Output of a DFT surrogate

ML-r²SCAN and r²SCAN+rVV10 run on Rb3TaS4 [Pnma] finished: electronic permittivity = 3.5
ML-r2SCAN run on AgMgGaSe3 [Cm] finished: electronic permittivity by r2SCAN = 6.3
ML-r2SCAN run on Cs24RbLi2Te7As7 [I-42m] finished: electronic permittivity by r2SCAN = 4.8
ML-r2SCAN run on Si3Mg2Se3 [R-3] finished: electronic permittivity = 7.5
ML-r²SCANh run on C3H5N3O2 [Pna2_1] finished: electronic permittivity = 2.6
ML-HSE06 run on Na4WSe4S [P321] finished: electronic permittivity = 4.9
ML-PBE0 run on ScGaO3 [Pnma] finished: electronic permittivity = 4.2
ML-HSE06 run on Mg2CdZnO4 [Pmn21] finished: electronic permittivity = 3.4
ML-HSE06 run on KMgAsO4·H2O [Pmn2_1] finished: electronic permittivity = 2.5
ML-HSEsol run on GaAlSb2 [P-4m2] finished: electronic permittivity = 12
ML-HSE06 run on SrNiO3 [R-3m] finished: electronic permittivity = 6.4
ML-HSE06, on the structure from r²SCAN run on TiSnO4 [Pbca] finished: electronic permittivity = 4.8
ML-HSE06 run on Cs3Rb3SrI8 [R-3m] finished: electronic permittivity = 2.7
ML-HSE06 run on BiZnF5 [I4/m] finished: electronic permittivity = 2.6
ML-r²SCAN+U and HSE06 run on Lu2Ge2O7 [Fd-3m] finished: electronic permittivity = 3.9
ML-r²SCAN+U and HSE06 run on MgSnF6 [R-3] finished: electronic permittivity = 2.0
ML-HSE06 run on Ga2ZrO5 [Pbam] finished: electronic permittivity = 4.0
ML-r²SCAN+U and HSE06 run on LiMnPO4 [I212121] finished: electronic permittivity = 2.7
ML-r2SCAN run on Ca2Zn4As7SN15 [I-43m] finished: electronic permittivity = 5.0
ML-r2SCAN run on Li3NbO4 [Pmn2_1] finished: electronic permittivity by r2SCAN = 3.0
ML-HSE06 run on Ca2ScNbO6 [C2/m] finished: electronic permittivity = 4.2
ML-r2SCAN run on CsSn3P21H4Au10 [Cmmm] finished: electronic permittivity = 12
ML-r2SCAN run on Ca6Zn2Ga5Bi3O20 [P-1] finished: electronic permittivity = 3.9
ML-r2SCAN run on PrEr3S6 [P21/m] finished: electronic permittivity = 6.3